A fitted model's guesses for real and hypothetical materials:

ML-r2SCAN+rVV10 run on NaGeIO6 [P312] finished: formation energy = -1.2 eV per atom
ML-r2SCAN+rVV10 run on Be4SiGe3B8O24 [C2] finished: formation energy = -2.5 eV per atom